Estimated by a model fitted to DFT

1. corundum (Al2O3), magnesium dopant on an aluminum site paired with a sodium interstitial defect: estimated DFT-HSE06 E_bind (neutral defects, positive if bound) 7.92 eV
2. β-Ga2O3, calcium dopant on a gallium site paired with an yttrium dopant on a gallium site: ML-estimated DFT-HSE06 E_bind (n-type limit, E_F = E_c, positive if bound) 0.01 eV
3. monoclinic HfO2 in P21/c, Hf on O's site next to Mn on Hf's site: ML-estimated DFT-HSE06 E_bind (Hf_O⁴⁺ + Mn_Hf⁻ -> (Hf_O-Mn_Hf)³⁺, positive if bound) 3.63 eV
4. MgO, niobium dopant on a magnesium site paired with a hydrogen interstitial defect: ML-predicted DFT-HSE06 E_bind (p-type limit, E_F = E_v, positive if bound) -1.2 eV
5. beta-Si3N4 in P63/m, boron dopant on a silicon site paired with a silicon interstitial: ML-predicted DFT-HSE06 E_bind (B_Si⁻ + Si_i²⁻ -> (B_Si-Si_i)³⁻, positive if bound) -0.25 eV
6. 2H-MoS2, boron dopant on a molybdenum site paired with a titanium dopant on a molybdenum site: ML-estimated DFT-HSE06 E_bind (neutral defects, positive if bound) 0.56 eV
7. 4H-SiC in P63mc, Be on Si's site next to interstitial Cl: ML-estimated DFT-HSE06 E_bind (E_F = E_v + E_g/2, positive if bound) 2.57 eV
8. GaN, hafnium dopant on a gallium site paired with a lithium interstitial defect: surrogate DFT-HSE06 E_bind (Hf_Ga⁺ + Li_i⁺ -> (Hf_Ga-Li_i)²⁺, positive if bound) -0.39 eV
9. cubic Y2O3 in Ia-3, Ga on Y's site next to In on Y's site: ML-DFT-HSE06 E_bind (Ga_Y²⁻ + In_Y⁰ -> (Ga_Y-In_Y)²⁻, positive if bound) 0.21 eV